Approximate values from a learned model for possibly hypothetical materials (not simulated directly).

Formula, Symmetry, Case, Method, Remark, Result
SiO2, P3221, B on Si's site, ML-HSE, further charges may be stable, ε(0/1-) − Ev 1.79 eV
DCPA, "P1, triclinic", -, ML-r²SCAN, without LO-TO splitting, highest optical phonon frequency at Γ 2938 cm-1
HfTi7Sb3Te22, "P6/mmm, hexagonal", -, ML-HSE06 with spin-orbit coupling, -, estimated energy gap 0.00 eV
Na4BiIn3S8, "R-3m, rhombohedral", -, ML-r²SCAN, -, electronic dielectric constant 6.06
Rb2CdZn3F12, "P21/m, monoclinic", -, ML-r²SCAN, -, ΔEf -2.43 eV per atom
Ag13Hg2Ge2Sb3Te20, "C2/c, monoclinic", Ag-site vacancy, ML-HSE, further charges may be stable, ε(0/1-) − Ev 0.03 eV
Ga3O3(PO4), "R3m, rhombohedral", Mg dopant on a Ga site, ML-r2SCAN with HSE06 band edges, further charges may be stable, ε(0/1-) − Ev 1.76 eV
ilmenite-type NaMgCl3, -, -, ML-r2SCAN+rVV10, -, estimated energy gap 6.23 eV
ML SnSe contacted by ZrSiSe, -, -, ML-r2SCAN+rVV10, -, unrelaxed work of separation W_sep 0.38 J/m^2
silicon magnesium oxynitride glass (Si0.74Mg0.26O1.001N0.493), -, -, ML-r2SCAN+rVV10, a learned potential made the glass, E-modulus 129 GPa
VCrIn4, "P-3m1, trigonal", -, ML-r²SCAN, -, plasma frequency 2.90 eV
Li4Fe5Si3Te16, P2, "neutral Te vacancy, Te-rich", ML-r2SCAN+U, -, energy of formation 1.21 eV
Ni(001)/V2C(111) stack, -, -, ML-r2SCAN+rVV10, this method failed a lab check, interfacial cleavage energy 4.30 J/m^2
LiLa(TiN2)2, "P21/m, monoclinic", -, ML-r²SCAN, -, electronic dielectric constant 8.9
amorphous Ta31Se37Ba32, -, -, ML-r2SCAN+rVV10, a learned potential made the glass, formation energy per atom -1.02 eV per atom
interface of KxAg1−xSbO3 (x = 0.5) with AgSbO3 on a (001) SrTiO3 substrate, -, -, an ML model of a dielectric-dependent hybrid + SOC, this method failed a lab check, barrier height for electrons going from K0.5Ag0.5SbO3 to AgSbO3 -0.06 eV